At the ML-r²SCAN+rVV10 level, AsIn$_3$MgSe$_4$ (R3m) shows a static permittivity of 9.5.